Calculated results with some random noise added

polar orthorhombic HfO2, La_Hf-Sc_Hf pair
functional: approximate HSE06
remark: the host may rearrange around La_Hf–Sc_Hf(0)
location of ε(0/-2) above the valence band edge: 1.28 eV